Machine-learning estimates, not calculations

zinc-blende CdTe, F_i diffusion, singly negative / estimated r²SCAN / migration barrier: 0.92 eV
quartz (SiO2) (P3221), Y_Si–Al_Si / ML-predicted HSE06 (remark: shallow levels aren't counted) / (−1/−2) CTL above the VBM: 3.71 eV
alpha-Al2O3, N_i–Ca_Al / surrogate HSE06 / binding energy Eb for (Ca_Al–N_i)^+2 from Ca_Al^0 + N_i^+2 (energy cost of separating the pair): 1.29 eV
2H-AlN, Si_N–As_N / ML-estimated HSE06 / binding energy Eb for (As_N–Si_N)^+5 from As_N^+2 + Si_N^+3 (energy cost of separating the pair): 0.07 eV